Q: What does ML-r²SCAN+rVV10 give for a (0001)-oriented hexagonal KTaO2 surface (space group P6_3/mmc)?
A: The ionization potential (IP) is 2.70 eV.